To the reader: each result here is what a machine-learned model estimates the named functional would give, not a calculation or measurement. Some random noise has been added.

The binding energy obtained with surrogate HSE06 for an interstitial Au atom and one Ti atom in place of a host C atom side by side in diamond (remark: all defects neutral) is 2.1 eV.
What does surrogate HSE06 give for the defect binding energy (pair and separate parts all uncharged, positive means bound) of substitutional Fe on the Ge site with substitutional In on the Ge site as its nearest neighbour in germanium? 0.03 eV.
The relaxed work of separation (impurity left on the energetically preferred surface) for the In(101)/Sr-ended cubic perovskite-type SrVO3(001) stack with C at 11.0 atoms per nm² between the layers (remark: not checked against measurements), according to surrogate r2SCAN, is about 0.5 J/m2.
What does surrogate r2SCAN+rVV10 give for the relaxed work of separation of the Sb(0001)/YB6(111) (calcium hexaboride structure) interface with 8.7 atoms/nm² of Ti (remark: this method has passed no lab check, and failed one on pairs that react)? 2.2 J/m2.
This section concerns the La5Si3/Si(001) interface with the Na_i defect (remark: an idealized interface), whose interface segregation energy (referenced to the dopant inside the semiconductor, negative if the best interface site attracts it) in surrogate r2SCAN is -1.24 eV.
Based on surrogate r2SCAN+rVV10, the relaxed separation energy per unit area for Pd(111)/PdCoO2(01-12) (delafossite structure) with an amount of O equivalent to 1/2 ML between film and substrate (remark: this method has passed no lab check, and failed one on pairs that react) is estimated at about 1.5 J/m².
With the surrogate HSE06 functional, the pair stabilization energy (energy saved by combining two neutral defects into a neutral complex) for the nearest-neighbour configuration of the Ga_Ge substitutional defect and interstitial Al in SiGe (F-43m) works out to 1.6 eV.
For Be on a host lattice site at the boundary between Ge(110) and a film of TaC (remark: an idealized interface), surrogate r2SCAN gives the minimum segregation energy (interface minus semiconductor interior, at the most favourable site) as about -0.54 eV.
For the 1NN complex of the Pt_i defect with the Te-on-Si substitution in silicon, the binding energy (separated minus paired, all defects neutral) at the surrogate HSE06 level of theory is 0.6 eV.
Surrogate r2SCAN | an interstitial Nb atom in the interfacial region of NbSi2 (CrSi2 type)/Ge(110) (remark: an idealized interface) | interfacial segregation energy (energy at the preferred interface site, taking the semiconductor interior as zero) | -3.15 eV
Q: What is the surrogate r2SCAN+rVV10 work of adhesion (energy per area to part the interface into relaxed surfaces, leaving the impurity where the energy is lower) for Au(111) deposited over 2.6e14 B atoms per square centimetre on TaSi2(11-21) (C40 structure) (remark: this method has passed no lab check, and failed one on pairs that react)? A: 2.2 J/m².
For reference, the surrogate HSE06 binding energy (energy released when two neutral defects form a neutral pair) for one Y atom in place of a host Ge atom adjacent to one vanadium atom in an interstitial position in SiGe is 1.8 eV.
The value we adopt for the surrogate HSE06 pair binding energy of a defect pair in Ga2O3 with an interstitial Ti atom next to substitutional Ni on the Ga site (remark: all defects neutral) is 3.3 eV.
Within the surrogate HSE06 approximation, the pair dissociation energy (energy needed to split the neutral pair into isolated neutral defects) for a complex of one vanadium atom in an interstitial position and the Cr-on-Si substitution at nearest-neighbour separation in SiGe, ordered as zinc blende (the real alloy is random) takes the value about 2.56 eV.
